Rough figures, taken from calculations and perturbed at random.

Checked the approximate DFT-HSE06 trap depth E$_c$ − E$_t$ (1−/2−) for O$_{\mathrm{P}}$-V$_{\mathrm{P}}$ in gallium monophosphide (GaP) (remark: O_P–v_P(-1) can rearrange into a lower defect; the host may rearrange around O_P–v_P(-1); O_P–v_P(-2) can rearrange into a lower defect; O_P–v_P can rearrange into a lower defect) and got about 0.53 eV.
Checked the approximate DFT-HSE06 donor ionization energy (1+/0) for F$_{\mathrm{O}}$-V$_{\mathrm{Ga}}$ in beta-gallium sesquioxide (C2/m) and got about 2.70 eV.
Next is V$_{\mathrm{La}}$-V$_{\mathrm{O}}$ in rhombohedral perovskite lanthanum aluminium oxide, where approximate DFT-HSE06 puts the trap depth E$_c$ − E$_t$ (0/1−) at about 4.65 eV.
Q: What is the approximate DFT-HSE06 trap depth E$_c$ − E$_t$ (0/1−) for Ga$_{\mathrm{Sn}}$-Ga$_{\mathrm{Sn}}$ in rutile tin(IV) oxide (P4$_2$/mnm)? A: about 2.43 eV.
When As$_{\mathrm{Ga}}$-S$_{\mathrm{As}}$ in gallium monoarsenide (GaAs) (remark: at or just beyond a band edge in HSE06) is treated with approximate DFT-HSE06, the trap depth E$_c$ − E$_t$ (1+/1−) is 0.5 eV.
